Estimates, from a fitted model

For each compound: ML-estimated elastic constant C12 [GPa]; ML-estimated volume modulus [GPa]
PbCuF4: 46.8 60
Pm-3m InGe: 37.1 48
MgC0.9Cd0.1O3: 88 110
Nb0.79Mo0.21: 140 190
Zr0.95Hf0.05: 69 90
Fe2S3: 34.5 62
Nb0.61W0.39: 161 220
CrAsO4: 81 90
R3m As1.128Se1.6S0.4: 6.6 15
CaLiF3: 39.9 75
Cu3Cl (P6322, hexagonal): 66 67
RbSbO3: 58 68
Cr1.5Ga0.5O3: 150 220
Pd3In: 138 160
Al2MnTa4Mg8O22: 126 170
Ga13V: 42.4 69